formula; space group; theory; estimated VBM–CBM gap [eV]
KYbMo2O8; I-4; ML-HSE; 4.13
Na2In2(HPO4)4·H2O; P-1; ML-HSE; 6.23
NiUSe2; P2/m; ML-HSE; 0.04
Ti5Mn13Fe6Si6B6; P-4m2; ML-HSE; 0.00
Lu2Ta3Si2BiO16; P-6m2; ML-HSE; 4.60
Ca2OTe; Cmcm; ML-HSE; 2.52
BaCu2SnCl3S; P1; ML-HSE; 2.36
Ca4BeSe2I2Br4; P21/c; ML-GW (G0W0 from HSE06); 5.88
NaBr·2H2O; P21/c; ML-HSE; 5.78
Sr3HgSe4; P-43m; ML-HSE; 2.07
BaLi2SnSeS3; P-1; ML-HSE; 3.21
C22H24CoN4O8; P-1; ML-DD-r2SCANH with spin-orbit coupling; 4.60
GeH2F4; Cc; ML-HSE; 6.84
Na5Fe23Co4O41; P21; ML-GW (G0W0 from r2SCAN); 1.60
ScBO3; R3c; ML-HSE06 with spin-orbit coupling; 6.41
Sn5H13C10N5O10; Imm2; ML-HSE; 3.32
InScWO6; I4/mmm; ML-GW (G0W0 from r2SCAN); 3.69
RbZnAs; P63/mmc; ML-HSE; 1.08
CdFeHgSb2Se6; I-4; ML-HSE; 1.47
Rb2Cr3O7; P-3; ML-HSE; 2.63
Zn2GeSiP4; P1; ML-HSE; 1.85
ZnTe6O13; R-3; ML-HSE; 4.32
TaB21O4; C2/c; ML-HSE; 1.34
AgCrAsO6; P-31c; ML-HSE; 0.28